# Neural-network predictions (not calculations)

| formula | functional | remark | zero-frequency dielectric constant |
|---|---|---|---|
| Si0.69P0.2Ba0.07Na0.04O1.97 glass | ML-DFT (r2SCAN) | a learned potential made the glass | 4.8 |
| amorphous Sc34Hf34Al32 oxide | ML-DFT (r2SCAN) | a learned potential made the glass | 16 |
| As0.39Se0.38Nb0.13P0.1 glass | ML-DFT (r2SCAN) | a learned potential made the glass | 15 |
| Ga0.44Ta0.31Si0.19Ba0.06O1.88 glass | ML-DFT (r2SCAN) | a learned potential made the glass | 11 |
| aluminum oxynitride glass (AlO0.529N0.647) | ML-DFT (r2SCAN) | a learned potential made the glass | 10 |
| S0.64Se0.31Ge0.05 glass | ML-DFT (r2SCAN) | a learned potential made the glass | 5.5 |
| amorphous Al33Ba30Sr25P12 oxide | ML-DFT (r2SCAN) | a learned potential made the glass | 11 |
| Se0.53Al0.27Ge0.2 glass | ML-DFT (r2SCAN) | a learned potential made the glass | 13 |
| Sc0.96La0.02Zr0.02O1.51 glass | ML-DFT (r2SCAN) | a learned potential made the glass | 21 |
| K0.44Te0.41Sb0.15 glass | ML-DFT (r2SCAN) | a learned potential made the glass | 18 |
| Si0.72P0.13B0.12La0.03O1.99 glass | ML-DFT (r2SCAN) | a learned potential made the glass | 4.2 |
| silicon aluminum oxynitride glass (Si0.91Al0.09O0.235N1.147) | ML-DFT (r2SCAN) | a learned potential made the glass | 8 |
| B0.58Ca0.34Y0.08O1.33 glass | ML-DFT (r2SCAN) | a learned potential made the glass | 9 |
| Al0.55Si0.38Sr0.07O1.66 glass | ML-DFT (r2SCAN) | a learned potential made the glass | 6.7 |
| La0.83Ti0.17O1.58 glass | ML-DFT (r2SCAN) | a learned potential made the glass | 26 |
| amorphous Sb38S36Te26 | ML-DFT (r2SCAN) | a learned potential made the glass | 33 |